All values below are estimates from a machine-learned model of what the named method would give, not calculations or measurements. Some random noise has been added.

The interstitial trapping energy that ML-estimated HSE06 assigns to a vacancy decorated with two Sb on adjacent substitutional sites in silicon with vanadium at an interstitial site attached (remark: all defects neutral) is about 2.4 eV.
The binding energy obtained with ML-estimated HSE06 for a pair of adjacent defects in SiGe, ordered as zinc blende (the real alloy is random) comprising an extra Ni atom between lattice sites and Be substituting for Si (remark: all defects neutral) is 1.8 eV.
ML-estimated HSE06 defect-defect binding energy for Br substituting for Ge adjacent to an interstitial Zn atom in germanium (remark: all defects neutral): 2.6 eV.
Within the ML-estimated HSE06 approximation, the neutral binding energy (referenced to the two isolated neutral defects, positive if pairing is favoured) for the Br_Ge substitutional defect in the first coordination shell of one Na atom in an interstitial position in SiGe (F-43m) takes the value 1.55 eV.
For the nearest-neighbour pair of one Zr atom in place of a host Si atom and substitutional La on the Si site in silicon, we find the ML-estimated HSE06 pair dissociation energy (energy needed to split the neutral pair into isolated neutral defects) to be about 3.01 eV.
Density functional theory with ML-estimated HSE06 puts the pair dissociation energy (energy needed to split the neutral pair into isolated neutral defects) for the 1NN complex of W on the Si sublattice with P occupying one Si site in silicon at 1.7 eV.
In ML-estimated HSE06, the binding energy (separated minus paired, all defects neutral) associated with one Fe atom in an interstitial position and S occupying one Si site side by side in SiGe is 1.1 eV.
The value we adopt for the ML-estimated HSE06 pair binding energy of Ba substituting for Ge immediately neighbouring an interstitial Na atom in Ge (Fd-3m) (remark: all defects neutral) is about 1.62 eV.
